Estimated by a model fitted to DFT

ML-predicted r2SCAN predicts that Ru migration by the interstitial mechanism in ZrO2 (P42/nmc) (tetragonal, charge +3) has a migration barrier of 2.69 eV. ML-estimated HSE06 predicts that a pair made of nitrogen at the carbon position and lithium in an interstitial position in 3C-silicon carbide (F-43m) (remark: shallow levels aren't counted) has an E(2+/0) - E$_{VBM}$ of 2.07 eV. ML-estimated HSE06 gives a pair made of lutetium at the beryllium position and niobium at the beryllium position in bromellite (beryllia) (remark: shallow levels aren't counted) an E$_{CBM}$ - E(3+/2+) of 6.75 eV. ML-r2SCAN predicts that H migration by the interstitial mechanism in ZnTe (F-43m) (zinc-blende, charge +1) has a migration barrier of 0.47 eV. surrogate HSE06 predicts that a pair made of molybdenum at the aluminum position and rhenium at the aluminum position in wurtzite aluminum nitride (P6$_{3}$mc) has a pairing energy (Mo$_{\mathrm{Al}}^{0}$ + Re$_{\mathrm{Al}}^{0}$ -> (Mo$_{\mathrm{Al}}$-Re$_{\mathrm{Al}}$)$^{0}$, isolated defects minus complex) of 0.83 eV. estimated HSE06 predicts that a pair made of lithium in an interstitial position and nickel in an interstitial position in zinc-blende gallium(III) arsenide (F-43m) has a pairing energy (neutral pair from neutral constituents, isolated defects minus complex) of 0.14 eV. ML-estimated HSE06 predicts that Cl on O's site next to interstitial H in MgO (Fm-3m) has a pairing energy (neutral pair from neutral constituents, isolated defects minus complex) of 3.16 eV. ML-estimated HSE06 predicts that a pair made of silver at the hafnium position and calcium at the hafnium position in monoclinic hafnium dioxide (P2$_{1}$/c) (remark: shallow levels aren't counted) has an acceptor ionization energy (0/−) of 0.8 eV. estimated HSE06 predicts that Al on Zn's site next to Sb on Zn's site in wurtzite ZnO (P63mc) (remark: shallow levels aren't counted) has an E(3+/2+) - E$_{VBM}$ of 1.25 eV. surrogate HSE06 gives Nb on Sn's site next to Sr on Sn's site in rutile SnO2 (P42/mnm) a pairing energy (E$_{F}$ at midgap, isolated defects minus complex) of 1.31 eV. ML-HSE06 predicts that a pair made of carbon at the hafnium position and nitrogen in an interstitial position in HZO (HfZrO$_{4}$) (Pc) (alloy with ordered site occupancy) has a pairing energy (Fermi level at the host's own trapped hole's level, isolated defects minus complex) of 2.38 eV. ML-predicted r2SCAN gives Cd$_{\mathrm{i}}$ migration in diamond-cubic germanium (Fd-3m) (q = +2) a migration barrier of 0.52 eV. surrogate HSE06 predicts that a pair made of niobium at the titanium position and silicon at the titanium position in anatase titania has a pairing energy (neutral pair from neutral constituents, isolated defects minus complex) of 0.06 eV. ML-estimated HSE06 predicts that a pair made of lithium at the scandium position and lithium in an interstitial position in bixbyite scandium(III) oxide has a pairing energy (Li$_{\mathrm{Sc}}^{0}$ + Li$_{\mathrm{i}}^{+}$ -> (Li$_{\mathrm{Sc}}$-Li$_{\mathrm{i}}$)$^{+}$, isolated defects minus complex) of 0.71 eV. ML-HSE06 gives a pair made of manganese at the gallium position and oxygen in an interstitial position in wurtzite gallium(III) nitride (P6$_{3}$mc) a pairing energy (E$_{F}$ at the CBM, isolated defects minus complex) of -0.37 eV. estimated HSE06 predicts that a pair made of sodium at the aluminum position and copper in an interstitial position in zinc-blende aluminum arsenide (remark: shallow levels aren't counted) has an E$_{CBM}$ - E(0/−) of 1.65 eV. estimated HSE06 predicts that Te on F's site next to Y on Ca's site in CaF2 (Fm-3m) has a pairing energy (Te$_{\mathrm{F}}^{0}$ + Y$_{\mathrm{Ca}}^{+}$ -> (Te$_{\mathrm{F}}$-Y$_{\mathrm{Ca}}$)$^{+}$, isolated defects minus complex) of 0.41 eV. surrogate HSE06 predicts that a pair made of iron in an interstitial position and an oxygen interstitial in bixbyite indium sesquioxide (remark: shallow levels aren't counted) has an E(+/0) - E$_{VBM}$ of 2.02 eV. estimated HSE06 gives a pair made of sodium at the zinc position and silicon at the zinc position in zinc-blende ZnS a pairing energy (Na$_{\mathrm{Zn}}^{-}$ + Si$_{\mathrm{Zn}}^{2+}$ -> (Na$_{\mathrm{Zn}}$-Si$_{\mathrm{Zn}}$)$^{+}$, isolated defects minus complex) of 1.04 eV. ML-HSE06 gives a pair made of yttrium at the silicon position and carbon in an interstitial position in alpha-quartz silicon dioxide (P3$_{2}$21) a pairing energy (Y$_{\mathrm{Si}}^{-}$ + C$_{\mathrm{i}}^{+}$ -> (Y$_{\mathrm{Si}}$-C$_{\mathrm{i}}$)$^{0}$, isolated defects minus complex) of 1.99 eV. ML-estimated HSE06 gives a pair made of zirconium at the indium position and a missing phosphorus atom in zinc-blende indium(III) phosphide a pairing energy (neutral pair from neutral constituents, isolated defects minus complex) of 0.87 eV. surrogate HSE06 predicts that a pair made of silver at the gallium position and fluorine at the oxygen position in β-gallia has a pairing energy (neutral pair from neutral constituents, isolated defects minus complex) of 3.8 eV. ML-estimated HSE06 gives a pair made of aluminum at the tungsten position and strontium at the tungsten position in 2H-tungsten diselenide (P6$_{3}$/mmc) a pairing energy (E$_{F}$ at midgap, isolated defects minus complex) of 0.88 eV. ML-estimated HSE06 predicts that a pair made of carbon at the selenium position and titanium at the zinc position in cubic zinc(II) selenide has a pairing energy (C$_{\mathrm{Se}}^{-}$ + Ti$_{\mathrm{Zn}}^{2+}$ -> (C$_{\mathrm{Se}}$-Ti$_{\mathrm{Zn}}$)$^{+}$, isolated defects minus complex) of 1.29 eV. surrogate HSE06 predicts that a pair made of indium at the aluminum position and manganese in an interstitial position in α-aluminium oxide has a pairing energy (In$_{\mathrm{Al}}^{0}$ + Mn$_{\mathrm{i}}^{2+}$ -> (In$_{\mathrm{Al}}$-Mn$_{\mathrm{i}}$)$^{2+}$, isolated defects minus complex) of 0.13 eV. ML-predicted HSE06 gives a pair made of gallium at the tungsten position and germanium at the tungsten position in 2H-tungsten disulphide (P6$_{3}$/mmc) a pairing energy (Ga$_{\mathrm{W}}^{2-}$ + Ge$_{\mathrm{W}}^{-}$ -> (Ga$_{\mathrm{W}}$-Ge$_{\mathrm{W}}$)$^{3-}$, isolated defects minus complex) of -0.58 eV. ML-predicted r2SCAN gives the fluorine–vacancy pair moving on the phosphorus sublattice in zinc-blende gallium(III) phosphide (F-43m) (q = +3) a migration barrier of 2.37 eV. surrogate r2SCAN gives the cadmium–vacancy pair moving on the tungsten sublattice in bcc tungsten (Im-3m) a migration barrier of 2.1 eV. surrogate r2SCAN predicts that the hydrogen–vacancy pair moving on the silicon sublattice in fluorite-type cobalt disilicide (Fm-3m) has a migration barrier of 1.15 eV. estimated r2SCAN predicts that Ru migration by the vacancy mechanism in Si (Fd-3m) (diamond-cubic, on Si's site, paired with a vacancy of Si, charge -1) has a migration barrier of 1.54 eV. ML-HSE06 predicts that Al$_{\mathrm{i}}$ migration in ordered zinc-blende InGaAs$_{2}$ (P-4m2) (q = +1) has a migration barrier of 0.95 eV. estimated HSE06 gives N on O's site next to Sb on Si's site in HfSiO4 (I41/amd) a pairing energy (E$_{F}$ at the CBM, isolated defects minus complex) of -0.75 eV.